Source of all values: a machine-learned model estimating the named method's output, not calculations or measurements. Some random noise has been added.

When Pb(111) on RuB2(110) (ruthenium diboride structure) with 0.90 ML of N where the two meet (remark: not checked against measurements) is treated with estimated r2SCAN, the relaxed separation work is 0.9 J/m².
Our estimated r2SCAN estimate of the minimum segregation energy (interface minus semiconductor interior, at the most favourable site) for the Li_i defect sitting between the HfB2 film and the Si(001) surface (remark: an idealized interface) is -0.4 eV.
The short answer is that the estimated r2SCAN bulk-to-interface segregation energy for As at a site normally held by Si at the interface between Au and Si(111) (remark: an idealized interface) is -0.8 eV.
For the dopant segregation energy (positive if the dopant prefers the semiconductor interior to every interface site) for interstitial S at the buried interface of ZrSi-covered Si(110) (remark: an idealized interface), the estimated r2SCAN value is about -1.3 eV.
The estimated HSE06 prediction for the binding energy (drop in energy from two distant neutral defects to one neutral pair) of InGaAs2 with one Ti atom in place of a host Ga atom sitting right next to a single C interstitial is about 1.24 eV.
The defect-pair binding energy obtained with estimated HSE06 for SrTiO3 with a vacancy left by a missing Sr atom sitting right next to substitutional P on the Ti site (remark: all defects neutral) is 3.0 eV.
At the estimated HSE06 level, the binding energy (drop in energy from two distant neutral defects to one neutral pair) for the 1NN complex of an interstitial Al atom with a single Ag interstitial in orthorhombic Si2N2O is about 1.4 eV.
In this work, the interface segregation energy (lowest-energy interface site minus semiconductor bulk site) for Ru at an interstitial site at an interface site in the RuO2 (rutile type)/Si(110) stack (remark: an idealized interface) at the estimated r2SCAN level is -0.4 eV.
Question: For the Cl_i defect where Pt (fcc) meets Si(110) (remark: an idealized interface), what is the interfacial segregation energy (energy at the preferred interface site, taking the semiconductor interior as zero) in estimated r2SCAN? Answer: -5.3 eV.
Method: estimated HSE06; property: pair dissociation energy (energy needed to split the neutral pair into isolated neutral defects); structure: the Mo interstitial in the first coordination shell of interstitial Mo in SnO2 (P42/mnm); value: 1.30 eV.
The entry for the Sb(0001)/TiSi(210) (FeB structure) interface with an amount of H equivalent to 0.89 ML (remark: not checked against measurements) records the estimated r2SCAN impurity-modified work of separation as about 0.5 J/m².
Estimated HSE06 defect-pair binding energy (all species neutral, positive for attraction) for vanadium on a host lattice site and a substitutional Ni atom side by side in silicon: 2.02 eV.
In estimated HSE06, the interstitial binding energy (relative to the existing neutral cluster and a distant neutral interstitial, positive if bound) associated with the Au interstitial trapped by a vacancy decorated with three P on adjacent substitutional sites in germanium is about 4.4 eV.
